# Approximate values from a learned model for materials that may not exist

compound; space group; case; functional; remark; result
GdCuO2 (gadolinium copper oxide); R-3m, rhombohedral; Gd_i, in the growth limit that most favours this defect; ML-r²SCAN with HSE06 band edges; further charges may be stable; ΔHf (EF = E_VBM + Eg/2) 6.11 eV
CdSrP2 (cadmium strontium phosphide); I-42d, tetragonal; Li_Cd; an ML model of the study of a defect (r²SCAN, against HSE06's band edges); further charges may be stable; E_form (mid-gap Fermi level, growth conditions favoring the defect) 0.04 eV
SnSi3O8; P3221, trigonal; O_i, in the growth limit that most favours this defect; ML-r²SCAN with HSE06 band edges; further charges may be stable; ΔHf (EF = E_VBM + Eg/2) 3.03 eV
Sr2NbN3 (strontium niobium nitride); C2/c, monoclinic; Ti_Nb, in the growth limit that most favours this defect; ML-r²SCAN with HSE06 band edges; further charges may be stable; ΔHf (EF = E_VBM + Eg/2) 0.07 eV
NbFeSb; F-43m; C on Sb's site, in the growth that favours it most; ML-r²SCAN with HSE06 band edges; further charges may be stable; ΔHf (EF = E_VBM + Eg/2) 5.78 eV
SrCa2O3; Immm; interstitial H; an ML model of the study of a defect (r²SCAN, against HSE06's band edges); further charges may be stable; E_form (mid-gap Fermi level, growth conditions favoring the defect) 1.28 eV
Y2(CO3)3 (yttrium carbonate); I213, cubic; Pm_Y, in the growth limit that most favours this defect; ML-r²SCAN with HSE06 band edges; further charges may be stable; ΔHf (EF = E_VBM + Eg/2) 0.18 eV
CoGeS3; C2221; Ge vacancy, in the growth that favours it most; ML-r²SCAN+rVV10 with HSE06 band edges; further charges may be stable; ΔHf (EF = E_VBM + Eg/2) 2.18 eV
Ra2In2O5 (radium indium oxide); Ima2, orthorhombic; In_Ra, in the growth limit that most favours this defect; ML-r²SCAN with HSE06 band edges; further charges may be stable; ΔHf (EF = E_VBM + Eg/2) 0.63 eV
In3AsP2; Cc, monoclinic; Si_P, in the growth limit that most favours this defect; ML-r²SCAN+rVV10 with HSE06 band edges; further charges may be stable; ΔHf (EF = E_VBM + Eg/2) 0.92 eV
Sn3GeO8; Immm, orthorhombic; Te_i; an ML model of the study of a defect (r²SCAN, against HSE06's band edges); further charges may be stable; E_form (mid-gap Fermi level, growth conditions favoring the defect) 3.07 eV
Sr4HfZrO8; Cmmm; Sr vacancy, in the growth that favours it most; ML-r²SCAN with HSE06 band edges; further charges may be stable; ΔHf (EF = E_VBM + Eg/2) 0.22 eV